Crystal  Space group  System  Functional  Remark  Result
TaRuSb(110)/PbTe(100) heterojunction  -  -  ML-r²SCAN+rVV10 with HSE06 band edges  -  valence-band offset (film minus the substrate) 0.25 eV
Ga₅As₃O₃  P2₁, monoclinic  As_{O} center  ML-r²SCAN with HSE06 band edges  further charges may be stable  (0/1−) charge transition level above the VBM 0.53 eV
In0.25Ga0.75As0.6875Sb0.3125/GaAs on InP(001)  -  -  ML-HSE06 with spin–orbit coupling  this method failed a lab check  valence-band offset (first layer minus the second layer) 0.15 eV
amorphous Ge–Te–Se (33 at.% Ge, 28 at.% Te and 39 at.% Se)  -  -  ML-r²SCAN+rVV10  a learned potential made the glass  Young's modulus of elasticity 19.0 GPa
Gd₆Li₂₃C  Fm3̄m, cubic  -  ML-r²SCAN  -  E_f 0.01 eV/atom
amorphous SiO₂/HfO₂ interface modified by an oxide layer of 75 at.% Ra and 25 at.% Ga on a cation basis  -  -  ML-r²SCAN  a learned potential made the glass; this method failed a lab check; the HfO2 is largely crystalline  Vth change -0.905 V
C₁₀H₁₀Mo  Pm3̄n, cubic  -  ML-r²SCAN+rVV10  -  me* 3.8 m0
monoclinic calcium gallate  -  -  ML-r²SCAN  -  hole effective mass 10.7 m0